Surrogate-model predictions:

| compound | space group | system | theory | remark | result |
|---|---|---|---|---|---|
| Al4 Ge5 In1 O20 Rb1 Tl4 | P-4 | - | ML-HSE | - | static dielectric constant ε0 11.9 |
| Ca5Ag3 on diamond(111) | - | - | ML-r2SCAN with HSE06 band edges | this method failed a lab check | n-type barrier height 4.05 eV |
| Rh(100) contact to 1L BiOBr | - | - | ML-r2SCAN+rVV10 with HSE06 band edges | this method failed a lab check | n-type barrier height -0.38 eV |
| C(0001) (P63/mmc)/KLaTe2(10-14) (R-3m) interface | - | - | ML-r2SCAN+rVV10 with HSE06 band edges | this method failed a lab check | n-type barrier height 1.64 eV |
| Cd0.875Mg0.125S/Zn0.5625Mg0.4375Te on In0.25Al0.75As(001) | - | - | ML-HSE06+SOC | this method failed a lab check | conduction band offset ΔEc (positive if lower in Cd0.875Mg0.125S) 1.18 eV |
| a-Te41As32S18Ga9 | - | - | ML-r2SCAN+D3 | a learned potential made the glass | predicted Eg excluding tail states 1.16 eV |
| LaPd3(100) (Pm-3m) deposited on MgAl2O4(100) (Fd-3m) | - | - | ML-r2SCAN+rVV10 | this method failed a lab check | interfacial work of separation 2.19 J/m^2 |
| amorphous Be0.5Lu0.5O0.76N0.33 on 4H-SiC | - | - | ML-r2SCAN with hybrid band edges | a learned potential made the glass; this method failed a lab check | conduction band discontinuity (Be0.5Lu0.5O0.76N0.33 relative to 4H-SiC) 0.37 eV |
| Co1 Ga1 O4 Rh1 | P4122 | - | ML-r2SCAN+U | - | CBM effective mass 0.86 m0 |
| Mg3Ag4Al | R-3m | - | ML-r²SCAN | - | resistivity ρ at 300 K 5.5 micro-ohm cm |
| Ag2 Ca1 La3 | Pmc21 | - | ML-r²SCAN | - | free-carrier plasma frequency 1.96 eV |
| As1 Co1 Ge1 O5 | Pnma | - | ML-r2SCAN+U and HSE06 | - | high-frequency relative permittivity 3.31 |
| Pr2(HPO3)3·H2O | P21/c | magnesium substitutional on praseodymium | ML-r2SCAN with HSE06 band edges | further charges may be stable; 4f levels left out | (-/0) level relative to the valence band maximum 1.86 eV |
| Al2 As3 Na3 | P21/m | antisite arsenic on the aluminum sublattice, defect formation energy minimized over growth conditions | ML-r2SCAN+rVV10 with HSE06 band edges | further charges may be stable | formation energy with the Fermi level at midgap 1.34 eV |
| Al1 In7 La2 Pt6 | P4mm | - | ML-r²SCAN | - | free-carrier plasma frequency 4.54 eV |
| Ga5 Si4 | I4/mcm | - | ML-r2SCAN, quasi-harmonic to first order | - | average linear CTE at 300 K (r2SCAN) 12.8 10⁻⁶/K |